Neural-network predictions for known or invented materials

ML-r²SCAN+rVV10 with HSE06 band edges gives cubic ScSb(100)/tetragonal Ba4Sb2O(001) (remark: this method failed a lab check) a Schottky barrier Φn of 0.5 eV.
ML-r²SCAN+rVV10 with HSE06 band edges predicts that δ-NbN(100)/triclinic In4Sn3O12(001) (remark: this method failed a lab check) has a Schottky barrier Φn of -0.6 eV.
ML-r²SCAN+rVV10 with HSE06 band edges predicts that fcc Ag(100)/γ-Sr2GeSe4(010), fit 3 (remark: this method failed a lab check) has a Schottky barrier Φn of 0.9 eV.
ML-r²SCAN+rVV10 with HSE06 band edges gives Fm-3m Ir(100) on Pnma SrCO3(101) (remark: this method failed a lab check) a Schottky barrier Φn of 3.4 eV.
ML-r²SCAN+rVV10 with HSE06 band edges predicts that CsCl-type NdZn(110)/cubic ZnS(110) (remark: this method failed a lab check; 4f levels left out) has a Schottky barrier Φn of 1.0 eV.
ML-r²SCAN+rVV10 with HSE06 band edges gives bcc Li(110)/tetragonal SnO2(100), fit 2 (remark: this method failed a lab check) a Schottky barrier Φn of -0.7 eV.
ML-r²SCAN+rVV10 with HSE06 band edges predicts that α2-Ti3Al(10-10)/hexagonal WS2(0001) (remark: this method failed a lab check) has a Schottky barrier Φn of 0.7 eV.
ML-r²SCAN+rVV10 with HSE06 band edges gives cubic TmAu(100)/cubic CaS(100) (remark: this method failed a lab check; 4f levels left out) a Schottky barrier Φn of 0.3 eV.
ML-r²SCAN+rVV10 with HSE06 band edges gives hexagonal Zn(0001)/tetragonal AlInP2(100) [zincblende (110)] (remark: this method failed a lab check) a Schottky barrier Φn of 1.0 eV.
ML-r²SCAN+rVV10 with HSE06 band edges predicts that cubic ScAs(100)/cubic NaBr(100) (remark: this method failed a lab check) has a Schottky barrier Φn of 2.0 eV.
ML-r²SCAN+rVV10 with HSE06 band edges predicts that trigonal V6C5(0001)/MgZrO3(0001) (R-3) (remark: this method failed a lab check) has a Schottky barrier Φn of 2.3 eV.
ML-r²SCAN+rVV10 with HSE06 band edges gives tetragonal Zr9S2(001)/4H SiC(11-20) (remark: this method failed a lab check) a Schottky barrier Φn of 1.6 eV.
ML-r²SCAN+rVV10 with HSE06 band edges predicts that fcc Cu(110)/orthorhombic GeSe(001) (remark: this method failed a lab check) has a Schottky barrier Φn of 0.8 eV.
ML-r²SCAN+rVV10 with HSE06 band edges gives monoclinic Ta2Te3(20-1)/perovskite LaRhO3(110) (remark: this method failed a lab check) a Schottky barrier Φn of 1.1 eV.
ML-r²SCAN+rVV10 with HSE06 band edges gives Im-3m Na(110) on F-43m BP(110) (remark: this method failed a lab check) a Schottky barrier Φn of 1.1 eV.
ML-r²SCAN+rVV10 with HSE06 band edges gives β-Mo2N(001)/rhombohedral Al2O3(01-12) (remark: this method failed a lab check) a Schottky barrier Φn of 3.8 eV.
ML-r²SCAN+rVV10 with HSE06 band edges gives I4/mcm Zr2Si(211) on P63mc GaN(0001)B, fit 4 (remark: this method failed a lab check) a Schottky barrier Φn of 0.7 eV.
ML-r²SCAN+rVV10 with HSE06 band edges gives fcc Ag(111)/tetragonal Sr2TiO4(001) (remark: this method failed a lab check) a Schottky barrier Φn of 1.2 eV.
ML-r²SCAN+rVV10 with HSE06 band edges gives trigonal NiTe2(0001)/cubic CuBr(110) (remark: this method failed a lab check) a Schottky barrier Φn of 1.4 eV.
ML-r²SCAN+rVV10 with HSE06 band edges gives orthorhombic Ti3B4(001)/rhombohedral Ba3Nb2O8(01-12) (remark: this method failed a lab check) a Schottky barrier Φn of 1.2 eV.
ML-r²SCAN+rVV10 with HSE06 band edges predicts that monoclinic MoO2(010)/Th3P4-type Th3Sb4(110) (remark: this method failed a lab check) has a Schottky barrier Φn of 0.0 eV.
ML-r²SCAN+rVV10 with HSE06 band edges gives marcasite-type NiSb2(101)/cubic Li2AgSb(100) (remark: this method failed a lab check) a Schottky barrier Φn of 1.1 eV.
ML-r²SCAN+rVV10 with HSE06 band edges predicts that P4/mmm TiAl(110) on Fm-3m CeO2(110) (remark: this method failed a lab check) has a Schottky barrier Φn of 0.7 eV.
ML-r²SCAN+rVV10 with HSE06 band edges predicts that orthorhombic HfSi2(010)/cubic CuCl(110) (remark: this method failed a lab check) has a Schottky barrier Φn of 1.2 eV.
ML-r²SCAN+rVV10 with HSE06 band edges predicts that tetragonal NbPd3(101)/orthorhombic Ca2SnO4(010) (remark: this method failed a lab check) has a Schottky barrier Φn of 0.8 eV.
ML-r²SCAN+rVV10 with HSE06 band edges predicts that cubic ScAl3(111)/orthorhombic ZnSb(100) (remark: this method failed a lab check) has a Schottky barrier Φn of 0.5 eV.
ML-r²SCAN+rVV10 with HSE06 band edges predicts that Cmcm ZrSi2(010) on Pnma SrH2(001) (remark: this method failed a lab check) has a Schottky barrier Φn of 0.9 eV.
ML-r²SCAN+rVV10 with HSE06 band edges gives tetragonal TaAs(001)/cubic SrO(100) (remark: this method failed a lab check) a Schottky barrier Φn of 0.5 eV.
ML-r²SCAN+rVV10 with HSE06 band edges gives bcc Ta(110)/cubic CuI(110) (remark: this method failed a lab check) a Schottky barrier Φn of 1.2 eV.
ML-r²SCAN+rVV10 with HSE06 band edges gives Pm-3m YMg(100) on Pnma Sr2Si(100) (remark: this method failed a lab check) a Schottky barrier Φn of 0.0 eV.
ML-r²SCAN+rVV10 with HSE06 band edges predicts that hexagonal TaS2(0001)/orthorhombic Si2N2O(010) (remark: this method failed a lab check) has a Schottky barrier Φn of 5.0 eV.
ML-r²SCAN+rVV10 with HSE06 band edges gives β-Ta2N(10-10)/rhombohedral RbTmS2(0001) (remark: this method failed a lab check; 4f levels left out) a Schottky barrier Φn of 2.9 eV.